Output of a DFT surrogate for materials that may not exist:

| Crystal | Space group | System | Theory | Isotope-pure κ$_{ph}$ at T = 300 K, averaged over directions (BTE, r2SCAN) [W/m·K] |
|---|---|---|---|---|
| PbZnTi2O6 | R3 | temperature: 300 | ML-r²SCAN | 2.46 |